Surrogate-model predictions (not simulated directly):

Task: estimate the ML-r2SCAN result for the Ca impurity in Cu at T = 850 K.
Answer: segregation free energy at grain boundaries (ΔF_seg) -1.33 eV

Q: What does ML-r2SCAN give for Mg3PdPtAuZn3 in Pm?
A: The elastic shear modulus is 32.1 GPa.

Task: estimate the ML-r²SCAN+rVV10 result for monoclinic Pb6H4BrNO in P2_1/c, No. 14.
Answer: hole mass 0.82 mₑ

Task: estimate the ML-HSE06 result for orthorhombic Al2Ga2Sb3P in Fdd2, No. 43.
Answer: optical permittivity ε_opt 10.9

Task: estimate the ML-r²SCAN+rVV10 with HSE06 band edges result for the Ti3C2Cl2/1L-MoSe2 junction (remark: this method failed a lab check).
Answer: Schottky barrier to the conduction band 0.82 eV

Q: What does an ML model of the study of a defect (r²SCAN+rVV10, against HSE06's band edges) give for substitutional Mg on the S site in monoclinic Ag2CdSiSe3S in Cm, No. 8 (remark: further charges may be stable)?
A: The defect formation energy for a midgap Fermi level, minimized over the allowed atomic chemical potentials is 2.64 eV.

Task: estimate the ML model of a learned potential result for amorphous strontium silicon tantalum oxynitride (Si/(Sr+Si+Ta) = 0.24, Ta/(Sr+Si+Ta) = 0.03, N/(N+O) = 0.34).
Answer: density (d) 4.26 g/cm³

Task: estimate the ML-r²SCANh result for monoclinic Ca2CrRe2O12 in P2_1, No. 4.
Answer: static k value 6.16

Task: estimate the ML-r²SCAN with HSE06 band edges result for Na vacancy in RbNa2SbO4 in I-42m (remark: further charges may be stable).
Answer: acceptor level (0/-) above Ev 1.68 eV

Q: What does ML-PBEsol with spin–orbit coupling give for hexagonal Sc3P2Te in P6_3/mmc, No. 194?
A: The ρ(300 K) is 19.1 μΩ cm.

Task: estimate the ML-r²SCAN, quasi-harmonic to first order result for orthorhombic Cr3C2 in Cmcm, No. 63.
Answer: r²SCAN orientation-averaged coefficient of linear thermal expansion at 300 K 7.1 ppm/K

Task: estimate the ML-r2SCAN result for trigonal SrCa2Ni6As6 in P3m1, No. 156.
Answer: plasma frequency 3.77 eV

Task: estimate the ML-r2SCAN result for a-Ca0.59B0.41O1.205 (remark: a learned potential made the glass).
Answer: static dielectric constant 10.2

Q: What does ML-r²SCAN+rVV10 give for amorphous Te52Nb44Ta4 oxide (remark: a learned potential made the glass)?
A: The mass per unit volume is 5.11 g/cm³.

Task: estimate the ML-r2SCAN result for LaCuGe in P-6m2.
Answer: E_f -0.73 eV/atom

Q: What does ML-r2SCAN give for (B,Ca)Ox-inserted amorphous SiO2/HfO2 at a cation dose of 10.9×10¹⁴ cm⁻² (50% B, 50% Ca) (remark: a learned potential made the glass; this method failed a lab check; the HfO2 is largely crystalline)?
A: The ΔVT is -0.605 V.

Q: What does ML-r2SCAN give for an isolated Al solute atom in bcc Ti?
A: The solution energy E_sol (elemental solute reference) is -1.02 eV.

Task: estimate the ML-HSE06 with spin–orbit coupling result for the InGaAs (In fraction 0.1875)–In0.5Al0.5As0.0625P0.9375 heterointerface, coherently strained to (001)-oriented In0.375Ga0.625As (remark: this method failed a lab check).
Answer: ΔEc (In0.5Al0.5As0.0625P0.9375 relative to In0.1875Ga0.8125As) 0.50 eV

Q: What does ML-r2SCAN give for a ScPd2Ga/AlN(000-1) Schottky junction?
A: The interface energy E_int is 1.42 J m⁻².

Task: estimate the ML-r²SCAN with HSE06 band edges result for substitutional La on the Sr site in monoclinic Sr9Cu2Zn4O14 in C2/m, No. 12 (in the growth that favours it most) (remark: further charges may be stable).
Answer: defect formation energy E^f for a mid-gap Fermi level 0.20 eV

Task: estimate the ML-r2SCAN result for paired Tl-on-Bi and Bi-on-Tl antisites in tetragonal TlBiCr4O14 in I4, No. 79 (charge: 0).
Answer: antisite pair formation energy (nearby sites) 0.80 eV

Q: What does ML-HSE06 give for orthorhombic La2CuInO4 in Cmcm, No. 63?
A: The predicted band gap Eg is 1.53 eV.

Q: What does ML-RPBE give for the (221) surface of Pd3Ta5 in Cmmm?
A: The Ead of C using RPBE is 0.66 eV.

Task: estimate the ML-r2SCAN result for HfZr2NiPt2Ga3 in Amm2.
Answer: plasma frequency 2.93 eV